Surrogate-model predictions

{"compound": "CrB-type YSi(111)–Zr(0001) interface", "method": "estimated r2SCAN+rVV10", "remark": "this method has passed no lab check, and failed one on pairs that react", "work of separation [J m-2]": 2.71}
{"compound": "Pm-3m BaMoO3(110) on P6422 TaSi2(10-10)", "method": "estimated r2SCAN+rVV10", "work of separation [J m-2]": 2.05}
{"compound": "film of NdCd(110) on CaGeN2(110)", "method": "estimated r2SCAN+rVV10", "remark": "this method failed a lab check: work of separation", "work of separation [J m-2]": 1.95}
{"compound": "film of NiAl(110) on Nb5Si3(110)", "method": "estimated r2SCAN+rVV10", "work of separation [J m-2]": 3.56}
{"compound": "film of SnO2(110) on Ga2AsP(100) [zincblende (110)]", "method": "estimated r2SCAN+rVV10", "work of separation [J m-2]": 1.44}
{"compound": "P-62m Pd2Si(11-21) on P63/mmc Hf(0001)", "method": "estimated r2SCAN+rVV10", "work of separation [J m-2]": 4.01}
{"compound": "film of Hf3Al3C5(0001) on SrCN2(01-12)", "method": "estimated r2SCAN+rVV10", "remark": "this method failed a lab check: work of separation", "work of separation [J m-2]": 1.33}
{"compound": "film of TaNi3(001) on hexagonal GaN(11-20)", "method": "estimated r2SCAN+rVV10", "remark": "this method failed a lab check: work of separation", "work of separation [J m-2]": 2.41}